Compound, Space group, Functional, Result
Cs4ICl3, Cmmm, ML-r2SCAN+SOC, spin splitting of the conduction band 0.0 meV
trigonal RhNaK₂Br₂Cl₄, P3̄m1, ML-r2SCAN+SOC, E_g (r2SCAN+SOC) 1.69 eV
CsIn7S9, Pmmn, ML-HSE06, estimated E_gap with SO coupling 2.29 eV
monoclinic Al₂Be₂O₅, Cm, ML-r2SCAN shifted to the HSE06 gap, double refraction for 589 nm light 0.0169
tetragonal NaSb, P4/mmm, ML-r2SCAN+rVV10, position of the lowest plasmon resonance 4.3 eV
monoclinic BiCe₂Tl₃Se₆, C2/m, ML-r2SCAN+rVV10, cell volume per atom 30.3 A^3/atom
tetragonal Sn₃Zn₄ZrMgY₃, P4/mmm, ML-r²SCAN, elastic constant C44 51.4 GPa
tetragonal In₂Zn₂Pr, I4/mmm, ML-r²SCAN, imaginary part of the interband dielectric function at 1.25 eV 31.4